Estimates for ideal, clean interfaces

ML-estimated r²SCAN+rVV10 gives Rh(111) on a Zn(0001) substrate a work of separation (WoS) of 3.93 J m⁻². ML-estimated r²SCAN+rVV10 gives Cr(100) on an AuSn(10-11) substrate a work of separation (WoS) of 2.7 J m⁻². ML-estimated r²SCAN+rVV10 predicts that CrO2(100) on a MoP(10-11) substrate has a work of separation (WoS) of 2.51 J m⁻². ML-estimated r²SCAN+rVV10 predicts that I4/mcm Mo5Si3(110) on I-42m Cu2ZnSiTe4(110) (remark: this method failed a lab check: work of separation) has a work of separation (WoS) of 2.14 J m⁻². ML-estimated r²SCAN+rVV10 gives Co2AlSi2(01-11) on an AlAs(110) substrate (remark: this method failed a lab check: work of separation) a work of separation (WoS) of 1.82 J m⁻². ML-estimated r²SCAN+rVV10 gives F-43m ZnSe(100) on Pa-3 RuS2(100) a work of separation (WoS) of 1.07 J m⁻². ML-estimated r²SCAN+rVV10 gives Ni3Si(100) on an A15 W(100) substrate a work of separation (WoS) of 6.15 J m⁻². ML-estimated r²SCAN+rVV10 gives CaZn2P2(0001) on a MgCl2(0001) substrate a work of separation (WoS) of 0.19 J m⁻². ML-estimated r²SCAN+rVV10 predicts that Mg(10-11) on a V(110) substrate has a work of separation (WoS) of 2.59 J m⁻². ML-estimated r²SCAN+rVV10 gives Ru(0001) on a La4Ti3O12(01-12) substrate (remark: this method failed a lab check: work of separation) a work of separation (WoS) of 1.27 J m⁻². ML-estimated r²SCAN+rVV10 predicts that P-62m TaN(10-10) on Cmcm YGe(010) has a work of separation (WoS) of 3.33 J m⁻². ML-estimated r²SCAN+rVV10 predicts that TiAlN2(001) [rock salt (100)] on a LaZn(100) substrate has a work of separation (WoS) of 2.11 J m⁻². ML-estimated r²SCAN+rVV10 predicts that SrGa4(112) on a Ba3P4(100) substrate (remark: this method failed a lab check: work of separation) has a work of separation (WoS) of 0.99 J m⁻². ML-estimated r²SCAN+rVV10 gives P6/mmm BaAg5(11-21) on P63/m Nb3S4(10-10) a work of separation (WoS) of 1.39 J m⁻². ML-estimated r²SCAN+rVV10 predicts that ThGe(100) on a Ba2OTe(001) substrate (remark: this method failed a lab check: work of separation) has a work of separation (WoS) of 0.52 J m⁻². ML-estimated r²SCAN+rVV10 gives LaTe(100) on a MgCN2(01-12) substrate (remark: this method failed a lab check: work of separation) a work of separation (WoS) of 0.7 J m⁻².